Machine-learning estimates for real and hypothetical materials (not simulated directly):

With ML-r²SCAN+U, we obtain for CuOs₂F₁₂ (copper osmium fluoride) (P1̄, #2) a κph,min of 0.637 W m⁻¹ K⁻¹.
With ML-DFT (r2SCAN), we obtain for intermetallic YRhZn₃ (P2₁/m, #11) (remark: probably metallic, and in good metals electrons carry most of the heat) a κph,min of 0.686 W m⁻¹ K⁻¹.
Calculations on MnPoO₃ (Pnma, #62) with ML-r²SCAN+U yield a κph,min of 0.94 W m⁻¹ K⁻¹.
With ML-DFT (r2SCAN), we obtain for Ni₂ZnAs₂ (nickel zinc arsenide) (P1̄, #2) (remark: probably metallic, and in good metals electrons carry most of the heat) a κph,min of 0.87 W m⁻¹ K⁻¹.
With ML-DFT (r2SCAN), we obtain for VInGa₆Si₆Ir₄Rh (F4̄3m, #216) (remark: probably metallic, and in good metals electrons carry most of the heat) a κph,min of 0.85 W m⁻¹ K⁻¹.
Calculations on Y16Rh15As (Fm-3m) with ML-DFT (r2SCAN) (remark: probably metallic, and in good metals electrons carry most of the heat) yield a κph,min of 0.653 W m⁻¹ K⁻¹.
Calculations on intermetallic In₃Mg₇Pt₄ (C2/m, #12) with ML-DFT (r2SCAN) (remark: probably metallic, and in good metals electrons carry most of the heat) yield a κph,min of 0.603 W m⁻¹ K⁻¹.
Calculations on LaZrScNbIrS₉ (P3, #143) with ML-r²SCAN+rVV10 yield a κph,min of 0.650 W m⁻¹ K⁻¹.